ML estimates for possibly hypothetical materials (not calculations)

[ML-r²SCAN+rVV10] Sb2TeWO11 in P-1: energy of formation = -1.57 eV per atom
[ML-r²SCAN+rVV10] Ir (100)/ML GeS contact: unrelaxed work of separation = 3.47 J/m²
[ML-DFT (LDA)] ScTi2 in P6/mmm, (11-20) surface plane: work function = 4.21 eV
[ML-r²SCAN with HSE06 band edges] ordered In0.25Al0.75N in Cm, N-site Sb (Sb_N) (remark: further charges may be stable): transition level above valence band (0/-1) = 3.33 eV
[ML-r²SCAN+rVV10] two-layer SnPHO3 slab (remark: this method failed a lab check): work of separation = 0.320 J/m²
[ML-DFT (r2SCAN)] HfFe12Mo2C4 in I4/mmm: energy of formation = 0.06 eV per atom
[ML-DFT (r2SCAN)] Al-Si-O-N glass (cation ratio Al:Si = 55:45, N/(N+O) = 0.12) (remark: a learned potential made the glass): predicted gap with tail states = 3.76 eV
[ML-r²SCAN+rVV10] AgIn3As2Te2 in Fmm2, neutral Ag vacancy, Ag-rich: defect formation energy = 0.37 eV
[ML-DFT (r2SCAN)] ZrOsB2 in Pnma, (111) surface plane: surface energy = 2.73 J/m²
[ML-DFT (r2SCAN)] Pb3W on amorphous Al2O3 (remark: a learned potential made the glass): unrelaxed work of separation = 0.27 J/m²
[ML-DFT (r2SCAN)] NiPt5Sb in P4/mmm (remark: without LO-TO splitting): top optical phonon = 218 cm⁻¹
[ML-DFT (r2SCAN)] CaLaAgSe3 in P21/m: predicted band gap = 1.22 eV
[ML-hybrid DFT (HSE06)] LaYMgGeO6 in P21: predicted band gap = 6.30 eV
[ML-r²SCAN+rVV10 with HSE06 band edges] trigonal Rb2PtC2 (10-10) covered by monoclinic SrNb2O6 (101): valence offset (film less substrate) = -4.02 eV
[ML-r²SCAN+rVV10] GeCdSb4SBr8 in Cm: energy of formation = -0.56 eV per atom
[ML-DFT (r2SCAN)] NbPtRhAl in F-43m: predicted band gap = 0.00 eV
[an ML model of a dielectric-dependent hybrid + spin-orbit coupling] β-Al0.75In0.5Ga0.75O3/β-Al1.25In0.5Ga0.25O3 heterostructure on a (001) β-Ga2O3 substrate (remark: this method failed a lab check): electron barrier from the first layer into the second = 0.40 eV
[ML-r²SCAN+rVV10] SrPdS2 in Pnma, (101) surface, from the bulk band edges: ionization potential = 4.32 eV
[ML-r²SCAN+rVV10] amorphous La54Fe46 oxynitride with 62% N (remark: a learned potential made the glass): density = 6.03 g/cm³
[ML-DFT (r2SCAN)] SmPd2Ga3 in P6/mmm, (30-31) surface plane: surface energy = 1.35 J/m²
[ML-r²SCAN+rVV10] interface between CuAu (101) and Mg-terminated KMgF3 (001) (remark: this method failed a lab check): work of separation = 0.51 J/m²
[ML-DFT (r2SCAN)] U2Ti6As9 in P-31m, (10-11) surface plane: work function = 4.16 eV
[ML-hybrid DFT (HSE06)] CdIn4P4Te in R3m, (11-20) surface plane, from the bulk band edges: ionization potential = 5.22 eV
[ML-r²SCAN+rVV10 with HSE06 band edges] Ni (100)/ML PtSe2 contact (remark: this method failed a lab check): electron barrier = 1.11 eV